Estimated by a model fitted to DFT

ML-r²SCAN+rVV10 gives Co(111) [Fm-3m] on a Cu2O(110) [Pn-3m] substrate (remark: this method failed a lab check: work of separation) a work of separation of 2.26 J/m².

ML-r²SCAN+rVV10 gives Mo2B(001) [I4/mcm] on an YGe(001) [Cmcm] substrate a work of separation of 2.84 J/m².